Predictions of a model fitted to DFT (not first-principles results)

[ML-DFT (r2SCAN)] Sr₆Al₄Ga₂Si₃ in R3m: ωp,min = 1.09 eV
[ML-DFT (r2SCAN)] AgTi₄Se₈ in R3̄m: ωp,min = 0.62 eV
[ML-DFT (r2SCAN)] Nd2MgZn9Si2W12 in Amm2: ωp,min = 1.57 eV
[ML-DFT (r2SCAN)] CaMgSc3Ag8 in C2/m: ωp,min = 3.13 eV
[ML-DFT (r2SCAN)] BaMg₅Sc₈Zn in I4̄: ωp,min = 1.31 eV
[ML-DFT (r2SCAN)] YMgIrSn₂ in I4̄m2: ωp,min = 3.15 eV
[ML-DFT (r2SCAN)] ZrCo6Zn5 in Cmmm: ωp,min = 1.99 eV
[ML-DFT (r2SCAN)] Fe₃Sb₂As₄ in Pmmm: ωp,min = 1.60 eV
[ML-DFT (r2SCAN)] Mn₂Pd₈Ir in C2/m: ωp,min = 2.48 eV
[ML-DFT (r2SCAN)] Rh5Sb2 in Cmcm: ωp,min = 2.20 eV
[ML-r²SCAN+rVV10] Nd₄DySc₂Se₈ in P3m1: ωp,min = 1.58 eV
[ML-DFT (r2SCAN)] Zr₁₂TiZn₃Pd₁₆ in P31m: ωp,min = 1.91 eV
[ML-DFT (r2SCAN)] Y₅Ge₂ in C2/c: ωp,min = 1.09 eV
[ML-r²SCAN+rVV10] Ca₂ZnSb₂ in Ibam: ωp,min = 0.44 eV
[ML-DFT (r2SCAN)] BaFe₂₄Pt₇ in Cmcm: ωp,min = 3.24 eV
[ML-DFT (r2SCAN)] Ce₂O in Cmcm: ωp,min = 2.41 eV
[ML-DFT (r2SCAN)] Ba₂IrPdIn₆ in R3̄m: ωp,min = 2.29 eV
[ML-r²SCAN+rVV10] NiIr₂Se₅ in Cmcm: ωp,min = 0.84 eV
[ML-DFT (r2SCAN)] Sr₄Ca₁₇GaSb₃P₂ in P6₃/mcm: ωp,min = 1.04 eV
[ML-DFT (r2SCAN)] Mg₅Pt₂Ti in I4/mcm: ωp,min = 2.57 eV
[ML-DFT (r2SCAN)] Sr₆Ta₁₆V₂₁Cr₂Fe₇ in P4mm: ωp,min = 0.78 eV
[ML-DFT (r2SCAN)] LaNi₂SnP in Cmcm: ωp,min = 2.84 eV
[ML-r²SCAN+rVV10] BaPd3S3 in P63/m: ωp,min = 1.17 eV
[ML-DFT (r2SCAN)] Sr₇Sc₇SiPd₂Pt₁₅ in Pm: ωp,min = 2.20 eV